ML-r²SCAN+D3 gives Te₆₈As₁₃Se₁₀Si₉ glass (remark: a learned potential made the glass) an estimated band gap excluding tail states of 1.1 eV. ML-r²SCAN+D3 predicts that Ga₅₈Se₄₂ glass (remark: a learned potential made the glass) has a formation energy of -0.5 eV per atom. ML-r²SCAN with HSE06 band edges gives a N_S center in lapieite (NiCuSbS₃) (under the most favorable growth conditions for the defect) (remark: further charges may be stable) a midgap formation energy of 2.6 eV. ML-DFT (r2SCAN) predicts that the (0001) surface of LaGa2Cu34Pt in P63/mmc has a surface energy per unit area of 1.4 J/m^2.